Estimates, from a fitted model

For each compound: ML-estimated band-gap energy [eV]; ML-estimated formation energy [eV/atom]; ML-estimated thermal conductivity k [W/(m K)]
R$\bar{3}$m GeGa$_{2}$Te$_{4}$ 0.74, -0.38, 1.1
Cd0.72Hg0.28Te 0.75, -0.40, 1.2
TeC$_{2}$SeSCl$_{2}$ 2.22, 0.02, 1.2
BrO$_{2}$VF$_{6}$ 3.16, -1.77, 1.1
CrH$_{3}$CO$_{6}$ 2.78, -1.33, 2.1
Pt$_{0.75}$Ru$_{0.25}$S$_{1.96}$ 0.66, -0.42, 20
CaOsO$_{3}$ 0.22, -2.03, 4.9
Ag$_{2}$CdGeSe$_{4}$ 1.42, -0.35, 0.55
ZnS$_{0.47}$Se$_{0.53}$ 2.99, -0.96, 9
P$\bar{1}$ Rb$_{2}$Pt(AuS$_{2}$)$_{2}$ 2.08, -0.64, 1.0
Cs$_{2}$Mo$_{3}$Si$_{3}$O$_{16}$ 3.14, -2.46, 2.2
KAl$_{0.1}$Te$_{1.9}$O$_{6}$ 1.72, -1.39, 2.9
ZnSi$_{0.9}$C$_{0.1}$N$_{2}$ 4.46, -0.93, 10
Rb$_{1.98}$K$_{0.02}$CrO$_{4}$ 2.92, -2.09, 1.3
SrEu$_{2}$CuO$_{5}$ 2.02, -2.79, 3.7
Hg0.54Cd0.46Se 0.70, -0.45, 1.2